Surrogate-model predictions

ML-estimated r2SCAN+rVV10 gives Cu$_2$SiS$_3$ (010) (Cc) grown on Lu$_2$O$_3$ (110) (Ia$\bar{3}$) a work of separation of 1.8 J/m². ML-estimated r2SCAN+rVV10 gives Ca (111) (Fm$\bar{3}$m) grown on LuPO$_4$ (100) (I4$_1$/amd) (remark: this method failed a lab check: work of separation) a work of separation of 1.1 J/m². ML-estimated r2SCAN+rVV10 predicts that Pnma Ba3GeO(010) on I41/a CaZnF4(001) has a work of separation of 1 J/m². ML-estimated r2SCAN+rVV10 gives TiAl$_3$ (112) (I4/mmm) grown on CaAl$_4$O$_7$ (110) (C2/c) (remark: this method failed a lab check: work of separation) a work of separation of 1.6 J/m².